Surrogate-model predictions

| Compound | Space group | System | Method | Migration barrier [eV] |
|---|---|---|---|---|
| monoclinic Al2O3 | C2/m | migration of the C_{Al}–V_{Al} pair, θ-phase, charge state -2 | estimated r²SCAN | 3.32 |
| cubic InP | F-43m | migration of the Te_{P}–V_{P} pair, zinc-blende, charge state -2 | ML-estimated HSE | 2.72 |
| Y3Al5O12 | Ia-3d | Ca migration by the interstitial mechanism, garnet, charge +2 | estimated r²SCAN | 0.91 |
| TiC | Fm-3m | Ta migration by the vacancy mechanism, rock-salt, on Ti's site, paired with a vacancy of Ti | estimated r²SCAN | 5.49 |